# A fitted model's guesses for materials that may not exist (not simulated directly)

With ML-r²SCAN+rVV10 with HSE06 band edges, we obtain for Pnma Cr3C(001) on Cmcm TlI(010) (remark: this method failed a lab check) a p-type Schottky barrier height of 1.56 eV.
With ML-r²SCAN+rVV10 with HSE06 band edges, we obtain for the PtSi(101)/KN3(100) contact, coincidence cell 2 (remark: this method failed a lab check) a p-type Schottky barrier height of 2.93 eV.
Calculations on the Mo3Al2C(110)/CoCr2O4(111) contact with ML-r²SCAN+rVV10 with HSE06 band edges (remark: this method failed a lab check) yield a p-type Schottky barrier height of 2.19 eV.
With ML-r²SCAN+rVV10 with HSE06 band edges, we obtain for the PdCu3(110)/BaSnO3(110) contact, coincidence cell 3 (remark: this method failed a lab check) a p-type Schottky barrier height of 2.80 eV.
With ML-r²SCAN+rVV10 with HSE06 band edges, we obtain for the NiSi2(111)/BaGeO3(001) contact (remark: this method failed a lab check) a p-type Schottky barrier height of 4.95 eV.
Calculations on the Nb4O5(100)/AlN(10-10) contact with ML-r²SCAN+rVV10 with HSE06 band edges (remark: this method failed a lab check) yield a p-type Schottky barrier height of 3.00 eV.
With ML-r²SCAN+rVV10 with HSE06 band edges, we obtain for the HfB2(11-20)/AlGaN2(100) [wurtzite (11-20)] contact, coincidence cell 3 (remark: this method failed a lab check) a p-type Schottky barrier height of 2.86 eV.
With ML-r²SCAN+rVV10 with HSE06 band edges, we obtain for the NbAs(101)/GaSe(0001) [P63/mmc] contact (remark: this method failed a lab check) a p-type Schottky barrier height of 1.28 eV.